Estimated by a model fitted to DFT

ZrGe₂(010) (Cmcm)/Rb₂Se(110) (Fm3̄m) interface by estimated r²SCAN+rVV10 (remark: this method failed a lab check: work of separation) → ideal work of separation 0.74 J/m2
P213 CoSi(100) on I4/mcm W5Si3(100) by estimated r²SCAN+rVV10 → ideal work of separation 2.93 J/m2
Pb(111) on N-terminated Ta₂N(1̄21̄1) (ε-Fe2N structure) by estimated r²SCAN+rVV10 (remark: this method has passed no lab check, and failed one on pairs that react) → ideal work of separation 1.53 J/m2
P-3m1 MgAl2C2(0001) on P3121 Te(10-10) by estimated r²SCAN+rVV10 → ideal work of separation 0.67 J/m2
PdAs₂(110) (Pa3̄)/Gd₂BiO₂(103) (I4/mmm) interface by estimated r²SCAN+rVV10 → ideal work of separation 1.27 J/m2
W(110) on MoB₂(101̄4) (rhombohedral MoB₂ structure) by estimated r²SCAN+rVV10 (remark: this method has passed no lab check, and failed one on pairs that react) → ideal work of separation 4.51 J/m2
Pnma IrSi(101) on P42/mnm GeO2(110) by estimated r²SCAN+rVV10 (remark: this method failed a lab check: work of separation) → ideal work of separation 1.24 J/m2
TaSi₂(0001) (P6₄22)/InSe(0001) (R3m) interface by estimated r²SCAN+rVV10 (remark: this method failed a lab check: work of separation) → ideal work of separation 0.67 J/m2
YAg(100) (Pm3̄m)/Sr₂TiO₄(001) (I4/mmm) interface by estimated r²SCAN+rVV10 (remark: this method failed a lab check: work of separation) → ideal work of separation 1.61 J/m2
CuInS₂(110) (I4̄2d)/InGaP₂(112) (P4̄m2) [zincblende (110)] interface by estimated r²SCAN+rVV10 → ideal work of separation 1.51 J/m2
Bi(011̄2) (R3̄m)/BeO₂H₂(001) (P2₁2₁2₁) interface by estimated r²SCAN+rVV10 (remark: this method failed a lab check: work of separation) → ideal work of separation 0.26 J/m2
Ti₃AlN(110) (Pm3̄m)/CuAu₃(100) (Pm3̄m) interface by estimated r²SCAN+rVV10 → ideal work of separation 3.99 J/m2